| crystal | symmetry | system | functional | remark | result |
|---|---|---|---|---|---|
| La3ThN4 | Cmmm | - | ML-r2SCAN | - | imaginary part of the dielectric constant due to interband transitions at 0.75 eV 2.37 |
| Al2ZnGeO6 | #146 | - | ML-r2SCAN+rVV10 | - | average volume per atom 9.05 Å³/atom |
| rhombohedral TlBiS2 (10-14) on top of tetragonal CuGaSe2 (110), fit 2 | - | - | ML-r2SCAN+rVV10 | - | interface dipole potential -1.00 eV |
| W4RhNi3V8 | #99 | - | ML-r2SCAN | - | imaginary part of the dielectric constant due to interband transitions at 1 eV 63 |
| BiErO3 | #12 | - | ML-r2SCAN shifted to the HSE06 gap | - | threshold energy for direct absorption of 1 per micrometer 3.92 eV |
| Mg4CaTe5 | R3m | - | ML-HSE06+D3 | - | ρ 3.85 g/cm^3 |
| In2SiSe4 | #160 | - | ML-r2SCAN+rVV10 | - | E 32.7 GPa |
| Y3Fe10Ge7Au3 | #191 | - | ML-r2SCAN | - | cohesive energy Ec 4.51 eV atom⁻¹ |
| AlBe2FrTe4 | #121 | vacant Te site (Va(Te)), in the growth that favours it most | ML-r2SCAN+rVV10 with HSE06 band edges | further charges may be stable | defect formation energy of the 0 charge state for EF at the valence band edge 2.29 eV |
| Cu3CrTi4 | #123 | - | ML-r2SCAN | - | second-order elastic constant C11 185 GPa |
| Hf5As4 | #164 | - | ML-r2SCAN+rVV10 | - | E_coh (SOC) 5.87 eV atom⁻¹ |
| InLiSi | #216 | - | ML-r2SCAN | - | Poisson's ratio 0.189 |
| C16H12Cl2CoN8 | #65 | - | ML-r2SCAN+rVV10 shifted to the HSE06 gap | - | birefringence at 589 nm 0.26 |
| SnCa2P2 | #14 | - | ML-r2SCAN+rVV10 | - | predicted Eg (with SOC) 0.64 eV |
| TiPb3O4 | #8 | - | ML-r2SCAN+U | - | Poisson's ratio 0.292 |
| GaCuMg14 | #187 | - | ML-r2SCAN | - | r.m.s. Fermi speed 8.3 ×10⁵ m/s |